Values estimated by a neural network for known or invented materials (not calculations)

We ran ML-r2SCAN+U on GdYMnWO6 [Pm] and found that its Debye temperature of the mean phonon frequency is 604 K.
We ran ML-r²SCAN on YBi$_{4}$Te$_{2}$ [R$\bar{3}$m, no. 166] and found that its Debye temperature of the mean phonon frequency is 156 K.
When Ca$_{3}$SbN [P6$_{3}$/mmc, no. 194] is calculated with ML-r2SCAN+rVV10, the Debye temperature of the mean phonon frequency is 420 K.
We ran ML-r²SCAN on Sn$_{3}$Ge$_{27}$N [Cm, no. 8] and found that its Debye temperature of the mean phonon frequency is 358 K.
When La$_{2}$NiPbO$_{6}$ [R$\bar{3}$, no. 148] is calculated with ML-r2SCAN+U, the Debye temperature of the mean phonon frequency is 525 K.
When CaCuScSe$_{3}$ [P2$_{1}$/m, no. 11] is calculated with ML-r²SCAN, the Debye temperature of the mean phonon frequency is 287 K.
When Ga$_{4}$NS$_{3}$Cl$_{3}$ [P6$_{3}$mc, no. 186] is calculated with ML-r²SCAN, the Debye temperature of the mean phonon frequency is 468 K.
We ran ML-r²SCAN on IrTi$_{3}$ [P$\bar{6}$m2, no. 187] and found that its Debye temperature of the mean phonon frequency is 345 K.
We ran ML-r²SCAN on ScAg2BiAu2O9 [Cm] and found that its Debye temperature of the mean phonon frequency is 616 K.
When ordered Sr$_{0.5}$Ca$_{0.5}$Al$_{2}$O$_{4}$ [C2/m, no. 12] is calculated with ML-r²SCAN, the Debye temperature of the mean phonon frequency is 832 K.
We ran ML-r²SCAN on CaMg$_{5}$As$_{4}$ [P$\bar{3}$m1, no. 164] and found that its Debye temperature of the mean phonon frequency is 357 K.
When CsPaV$_{2}$O$_{8}$ [P$\bar{3}$m1, no. 164] is calculated with ML-r²SCAN, the Debye temperature of the mean phonon frequency is 677 K.
We ran ML-r²SCAN on Ba8Zn7In8S3O24 [I4/m] and found that its Debye temperature of the mean phonon frequency is 504 K.
We ran ML-r²SCAN on V3NbC [Cmcm] and found that its Debye temperature of the mean phonon frequency is 583 K.
When La$_{3}$Ni$_{4}$Sn [R$\bar{3}$m, no. 166] is calculated with ML-r²SCAN, the Debye temperature of the mean phonon frequency is 201 K.
We ran ML-r²SCAN on Nb3Ge [P42/n] and found that its Debye temperature of the mean phonon frequency is 344 K.
We ran ML-r²SCAN on BiLa(AlO$_{3}$)$_{2}$ [R$\bar{3}$, no. 148] and found that its Debye temperature of the mean phonon frequency is 688 K.
We ran ML-r²SCAN on Ni$_{3}$GaO$_{6}$ [R$\bar{3}$, no. 148] and found that its Debye temperature of the mean phonon frequency is 754 K.
When NaIrF$_{5}$ [C2/c, no. 15] is calculated with ML-r²SCAN, the Debye temperature of the mean phonon frequency is 538 K.
We ran ML-r2SCAN+U on Ca$_{3}$MgSi$_{4}$O$_{12}$ [Ia$\bar{3}$, no. 206] and found that its Debye temperature of the mean phonon frequency is 900 K.
We ran ML-r2SCAN+rVV10 on ordered Sr$_{0.75}$Ca$_{0.25}$Se [Cmmm, no. 65] and found that its Debye temperature of the mean phonon frequency is 245 K.
We ran ML-r²SCAN on HfMg2FeO5 [P-62m] and found that its Debye temperature of the mean phonon frequency is 683 K.
When TiC2N6H12F6 [C2/m] is calculated with ML-r2SCAN+rVV10, the Debye temperature of the mean phonon frequency is 2056 K.
We ran ML-r2SCAN+rVV10 on CsPoBr$_{3}$ [Pnma, no. 62] and found that its Debye temperature of the mean phonon frequency is 146 K.